formula & symmetry & theory & 650 nm reflectance [%] \\
\hline
AgGe & C2/m, No. 12 & ML-DFT (r2SCAN) & 64.3 \\
Ca$_3$Au$_3$Ga$_8$ & C2/m, No. 12 & ML-DFT (r2SCAN) & 65.8 \\
Sr2PtCuCr4 & Amm2 & ML-DFT (r2SCAN) & 47.2 \\
Zn2Ga3 & P-3m1 & ML-DFT (r2SCAN) & 87.3 \\
TiZr5Au6 & Cmmm & ML-DFT (r2SCAN) & 58.5 \\
PdAgAuGe$_2$ & P4/nmm, No. 129 & ML-DFT (r2SCAN) & 70.0 \\
La$_3$GaCo$_4$Pt$_9$ & Cmmm, No. 65 & ML-DFT (r2SCAN) & 58.1 \\
CaRh$_2$InGe & P4/nmm, No. 129 & ML-DFT (r2SCAN) & 60.1 \\
MoNi$_4$Ga$_3$ & R-3m, No. 166 & ML-DFT (r2SCAN) & 52.8 \\
Nb$_2$Cr$_3$Ru & P6$_3$/mmc, No. 194 & ML-DFT (r2SCAN) & 62.5 \\
BaFeRhP$_2$ & Pmma, No. 51 & ML-DFT (r2SCAN) & 46.6 \\
La$_2$Ir$_4$BiSb$_3$ & P-4m2, No. 115 & ML-DFT (r2SCAN) & 47.3 \\